Machine-learning estimates, not calculations

Crystal	Method	Interface separation energy [J m⁻²]
Fm-3m Cu(111) on P42/mnm CoGa3(111)	ML-r2SCAN+rVV10	2.49
F-43m LiZnP(110) on Pnnm RuSb2(110)	ML-r2SCAN+rVV10	0.69